According to ML-r2SCAN, SrMg2Au (Cmcm) has an Im ε_inter at ħω = 1.5 eV of 14.7. At the ML-r2SCAN level, CaRh3P (I4mm) shows an Im ε_inter at ħω = 1.5 eV of 27.3. At the ML-r2SCAN level, CaLa2Sn (P4/mmm) shows an Im ε_inter at ħω = 1.5 eV of 20.8. According to ML-r2SCAN, Co2PdRh (Cmc2_1) has an Im ε_inter at ħω = 1.5 eV of 39.2. According to ML-r2SCAN, CaRh2PdB (P4/mmm) has an Im ε_inter at ħω = 1.5 eV of 26.7. According to ML-r2SCAN, RhIrGaSi (F-43m) has an Im ε_inter at ħω = 1.5 eV of 15.6. At the ML-r2SCAN level, Y2Ni3AuAl4 (P-4m2) shows an Im ε_inter at ħω = 1.5 eV of 14.3. At the ML-r2SCAN level, Ru7AuCa2Sb2 (I4/mmm) shows an Im ε_inter at ħω = 1.5 eV of 34.0. According to ML-r2SCAN, PtZnGa (F-43m) has an Im ε_inter at ħω = 1.5 eV of 14.1. According to ML-r2SCAN, RhGaAl4 (I41/amd) has an Im ε_inter at ħω = 1.5 eV of 9.6. According to ML-r2SCAN, Ag2InGe (F-43m) has an Im ε_inter at ħω = 1.5 eV of 33.2. At the ML-r2SCAN level, MoPt5Ga (P4/mmm) shows an Im ε_inter at ħω = 1.5 eV of 36.7. At the ML-r2SCAN level, PtAl7 (P4/mmm) shows an Im ε_inter at ħω = 1.5 eV of 43.4. At the ML-r2SCAN level, Hf3VFe4GeIr2 (Cm) shows an Im ε_inter at ħω = 1.5 eV of 31.1. According to ML-r2SCAN, Sr2Ag5Zn5 (Pmmm) has an Im ε_inter at ħω = 1.5 eV of 13.6. At the ML-r2SCAN level, Y2Pa3Ga4 (Fmmm) shows an Im ε_inter at ħω = 1.5 eV of 30.9.